# Output of a DFT surrogate for known or invented materials

ML-r2SCAN+rVV10 run on La3Cr2N6 (P4/mmm) finished: plasma frequency = 2.6 eV
ML-HSE06 run on LaTa2CuSiPd3 (I-4m2) finished: estimated band gap = 0.0 eV